bilayer HfWSe3 by ML-r2SCAN+rVV10 (remark: this method failed a lab check) => work of separation 0.344 J/m2